These calculated values have been blurred a little, so none is exact.

The conduction band offset E$_{c}$(Ba$_{0.5}$Ca$_{0.5}$Hf$_{0.75}$Ti$_{0.25}$O$_{3}$) − E$_{c}$(PbZr$_{0.25}$Ti$_{0.75}$O$_{3}$) obtained with approximate dielectric-dependent hybrid+SOC for the PbZr$_{0.25}$Ti$_{0.75}$O$_{3}$/Ba$_{0.5}$Ca$_{0.5}$Hf$_{0.75}$Ti$_{0.25}$O$_{3}$ heterojunction on a (001) PbZr$_{0.25}$Ti$_{0.75}$O$_{3}$ substrate (remark: this method failed a lab check: barrier for electrons) is about 0.9 eV.
The approximate HSE06+SOC conduction band offset E$_{c}$(Si$_{0.1875}$Ge$_{0.8125}$) − E$_{c}$(Si$_{0.3125}$Ge$_{0.6875}$) for Si0.3125Ge0.6875/Si0.1875Ge0.8125 on Ge(001) is 0.3 eV.
Applied to Al0.5Ga0.5As0.625P0.375/In0.375Al0.625P on GaAs(001), approximate HSE06+SOC gives the conduction band offset E$_{c}$(In$_{0.375}$Al$_{0.625}$P) − E$_{c}$(Al$_{0.5}$Ga$_{0.5}$As$_{0.625}$P$_{0.375}$) as -0.33 eV.
If approximate HSE06+SOC is used for the GaAs$_{0.3125}$Sb$_{0.6875}$/Al$_{0.3125}$Ga$_{0.6875}$As$_{0.4375}$Sb$_{0.5625}$ heterojunction on a (001) InP substrate, the resulting conduction band offset E$_{c}$(Al$_{0.3125}$Ga$_{0.6875}$As$_{0.4375}$Sb$_{0.5625}$) − E$_{c}$(GaAs$_{0.3125}$Sb$_{0.6875}$) is 0.2 eV.
In approximate HSE06+SOC, the conduction band offset E$_{c}$(In$_{0.5625}$Al$_{0.0625}$Ga$_{0.375}$P) − E$_{c}$(In$_{0.1875}$Ga$_{0.8125}$As$_{0.375}$P$_{0.625}$) associated with In0.1875Ga0.8125As0.375P0.625/In0.5625Al0.0625Ga0.375P on GaAs(001) is about -0.26 eV.
The short answer is that the approximate HSE06+SOC conduction band offset E$_{c}$(In$_{0.5625}$Ga$_{0.4375}$As$_{0.9375}$P$_{0.0625}$) − E$_{c}$(In$_{0.4375}$Ga$_{0.5625}$As) for the In$_{0.4375}$Ga$_{0.5625}$As/In$_{0.5625}$Ga$_{0.4375}$As$_{0.9375}$P$_{0.0625}$ heterojunction on a (001) InP substrate is about -0.12 eV.
According to approximate dielectric-dependent hybrid+SOC, the conduction band offset E$_{c}$(SrHf$_{0.75}$Ti$_{0.25}$O$_{3}$) − E$_{c}$(KNbO$_{3}$) for the potassium niobate/SrHf$_{0.75}$Ti$_{0.25}$O$_{3}$ heterojunction on a (001) SrHf$_{0.75}$Ti$_{0.25}$O$_{3}$ substrate (remark: this method failed a lab check: barrier for electrons) equals 1.9 eV.
In approximate dielectric-dependent hybrid+SOC, the conduction band offset E$_{c}$(Sr$_{0.5}$Pb$_{0.5}$Hf$_{0.75}$Ge$_{0.25}$O$_{3}$) − E$_{c}$(KTaO$_{3}$) associated with KTaO3/Sr0.5Pb0.5Hf0.75Ge0.25O3 on KTaO3(001) (remark: this method failed a lab check: barrier for electrons) is about 1.41 eV.
In the case of the indium phosphide/In$_{0.6875}$Al$_{0.3125}$As heterojunction on a (001) InP substrate, the conduction band offset E$_{c}$(In$_{0.6875}$Al$_{0.3125}$As) − E$_{c}$(InP) from approximate HSE06+SOC is about 0.23 eV.
The approximate dielectric-dependent hybrid+SOC prediction for the conduction band offset E$_{c}$(Ba$_{0.5}$Pb$_{0.5}$TiO$_{3}$) − E$_{c}$(Ca$_{0.5}$Pb$_{0.5}$SnO$_{3}$) of the Ca$_{0.5}$Pb$_{0.5}$SnO$_{3}$/Ba$_{0.5}$Pb$_{0.5}$TiO$_{3}$ heterojunction on a (001) SrTiO$_{3}$ substrate (remark: this method failed a lab check: barrier for electrons) is about -1.24 eV.
Turning to the aluminum antimonide/GaAs$_{0.1875}$Sb$_{0.8125}$ heterojunction on a (001) GaSb substrate, the approximate HSE06+SOC conduction band offset E$_{c}$(GaAs$_{0.1875}$Sb$_{0.8125}$) − E$_{c}$(AlSb) amounts to about -0.59 eV.
According to approximate HSE06+SOC, the conduction band offset E$_{c}$(CdTe) − E$_{c}$(MgTe) for the magnesium telluride/cadmium telluride heterojunction on a (110) CdTe substrate equals about -0.88 eV.
Modelling the In$_{0.3125}$Al$_{0.6875}$As$_{0.3125}$P$_{0.6875}$/aluminum arsenide heterojunction on a (110) GaAs substrate with approximate HSE06+SOC, one finds that the conduction band offset E$_{c}$(AlAs) − E$_{c}$(In$_{0.3125}$Al$_{0.6875}$As$_{0.3125}$P$_{0.6875}$) is 0.14 eV.
For a system consisting of the Al$_{0.6875}$Ga$_{0.3125}$P/Al$_{0.1875}$Ga$_{0.8125}$P heterojunction on a (001) GaP substrate, the approximate HSE06+SOC conduction band offset E$_{c}$(Al$_{0.1875}$Ga$_{0.8125}$P) − E$_{c}$(Al$_{0.6875}$Ga$_{0.3125}$P) is 0.2 eV.
Based on approximate HSE06+SOC, the conduction band offset E$_{c}$(In$_{0.1875}$Ga$_{0.8125}$N) − E$_{c}$(Al$_{0.0625}$Ga$_{0.9375}$N) for Al0.0625Ga0.9375N/In0.1875Ga0.8125N on GaN(0001) is estimated at -0.6 eV.
The approximate HSE06+SOC data give the conduction band offset E$_{c}$(In$_{0.625}$Ga$_{0.375}$As) − E$_{c}$(AlAs$_{0.3125}$Sb$_{0.6875}$) for the AlAs$_{0.3125}$Sb$_{0.6875}$/In$_{0.625}$Ga$_{0.375}$As heterojunction on a (110) InP substrate as about -0.90 eV.
As for the Al$_{0.8125}$Ga$_{0.1875}$Sb/aluminum antimonide heterojunction on a (001) InAs$_{0.8125}$Sb$_{0.1875}$ substrate, the conduction band offset E$_{c}$(AlSb) − E$_{c}$(Al$_{0.8125}$Ga$_{0.1875}$Sb) with approximate HSE06+SOC comes out at -0.08 eV.
What does approximate dielectric-dependent hybrid+SOC give for the conduction band offset E$_{c}$(BiIn$_{0.25}$Lu$_{0.75}$O$_{3}$) − E$_{c}$(PbHf$_{0.75}$Sn$_{0.25}$O$_{3}$) of the PbHf$_{0.75}$Sn$_{0.25}$O$_{3}$/BiIn$_{0.25}$Lu$_{0.75}$O$_{3}$ heterojunction on a (001) SrSnO$_{3}$ substrate (remark: this method failed a lab check: barrier for electrons)? 0.88 eV.
